Estimated by a model fitted to DFT

cubic YPtSb (110)/orthorhombic CaSnO3 (100) interface
functional: ML-predicted r2SCAN+rVV10
work of separation: 1.6 J m-2